Machine-learning estimates, not calculations

alpha-quartz SiO2, complex of a sodium interstitial and magnesium replacing silicon (Na_{i}–Mg_{Si}) by surrogate HSE -> pairing energy (Mg_{Si}^2- + Na_{i}^1+ ⇌ (Mg_{Si}-Na_{i})^1-, positive = bound) 2.6 eV